Estimated by a model fitted to DFT

{"formula": "I4/mcm CuAl2(101) on P63/mcm Sc5Ge3(10-11)", "xc": "ML-estimated r²SCAN+rVV10", "work of separation [J/m²]": 2.55}